Learned estimates of DFT results for real and hypothetical materials (not calculations):

formula	space group	case	theory	remark	result
orthorhombic Ca2TiO4	#61	at 300 K	ML-DFT (r2SCAN)	-	isotopically pure lattice thermal conductivity 3.6 W/(m K)
Y6P3TeS2	C2	-	ML-r2SCAN+rVV10	-	shear modulus 58 GPa
zinc-blende ZnTe(110) with a cubic TiN(100) overlayer	-	-	ML-r2SCAN+rVV10 with HSE06 band edges	this method failed a lab check	electron barrier 0.85 eV
ZrS3 monolayer/Rh(111)	-	-	ML-r2SCAN+rVV10	-	unrelaxed work of separation 2.56 J/m²
Ca0.5Pb0.5Zr0.5Hf0.5O3/LaAl0.25Sc0.75O3 heterostructure, pseudomorphic on AgTaO3(001)	-	-	an ML model of a dielectric-dependent hybrid + SOC	this method failed a lab check	electron barrier from the first layer into the second 0.80 eV
monoclinic Sr2ZrSiWO9	#4	(021) surface plane, from the bulk band edges	ML-hybrid DFT (HSE06)	-	ionization energy 7.92 eV
Rb3CoBr5	I4/mcm	(110) surface, from the bulk band edges	ML-r2SCAN+U+rVV10	-	ionization energy 6.29 eV
amorphous P35Ti27Al21Zn17 oxide	-	-	ML-r2SCAN+rVV10	a learned potential made the glass	Young's modulus 79 GPa
monoclinic KVOCl4	#5	-	ML-DFT (r2SCAN)	-	static permittivity 7.2
tetragonal Pd2LaAg6	#89	-	ML-DFT (r2SCAN)	-	energy of formation -0.26 eV/atom
In0.3125Ga0.6875As/In0.5Ga0.5As heterostructure, pseudomorphic on AlAs(110)	-	-	ML-HSE06 + SOC	this method failed a lab check	electron barrier from the first layer into the second -0.05 eV
Fm-3m InTe(111) on P4mm PbTiO3(100)	-	-	ML-r2SCAN+rVV10 with HSE06 band edges	this method failed a lab check	electron barrier 0.66 eV